Surrogate-model predictions

When fcc Pt(111) on top of trigonal CaZn₂P₂(0001) is calculated with surrogate r2SCAN+rVV10 (remark: this method failed a lab check: work of separation), the work per unit area to separate the interface into two free surfaces is 2.15 J/m².
When orthorhombic Nb₂C(100) on top of tetragonal BiOBr(001) is calculated with surrogate r2SCAN+rVV10 (remark: this method failed a lab check: work of separation), the work per unit area to separate the interface into two free surfaces is 1.14 J/m².
When perovskite Ti₃AlC(111) on top of hexagonal BaAg₅(0001) is calculated with surrogate r2SCAN+rVV10, the work per unit area to separate the interface into two free surfaces is 2.78 J/m².
When monoclinic Pd₇Se₂(10-1) on top of scheelite CaWO₄(001) is calculated with surrogate r2SCAN+rVV10 (remark: this method failed a lab check: work of separation), the work per unit area to separate the interface into two free surfaces is 0.69 J/m².
We ran surrogate r2SCAN+rVV10 on L10 NbIr(100) on top of MAX-phase Ti₂GaN(0001) and found that its work per unit area to separate the interface into two free surfaces is 5.69 J/m².
When monoclinic Co₂Al₉(001) on top of C15 PrMg₂(100) is calculated with surrogate r2SCAN+rVV10, the work per unit area to separate the interface into two free surfaces is 2.72 J/m².
We ran surrogate r2SCAN+rVV10 on hexagonal ZrB₂(10-11) on top of monoclinic NbAs₂(10-1) and found that its work per unit area to separate the interface into two free surfaces is 1.88 J/m².
When cubic TmAu(111) on top of trigonal BaMg₂P₂(0001) is calculated with surrogate r2SCAN+rVV10 (remark: this method failed a lab check: work of separation), the work per unit area to separate the interface into two free surfaces is 1.49 J/m².